Estimates for ideal, clean interfaces

formula, theory, remark, work of separation [J/m²]
Cmcm CsCuO(100) on Pnma Mg2SiO4(010), estimated r2SCAN+rVV10, -, 1.33
P6_3/mmc Os(10-11)/P6/mmm YB2(10-11) interface, estimated r2SCAN+rVV10, -, 4.14
Ti-terminated orthorhombic perovskite-type CaTiO3(010)/Sr(111) interface, estimated r2SCAN+rVV10, this method failed a lab check: a work of adhesion's change between two substrates, 1.9
P6_3/mmc Zr(10-10)/P3_221 SiO2(01-11) interface, estimated r2SCAN+rVV10, this method failed a lab check: work of separation, 2.59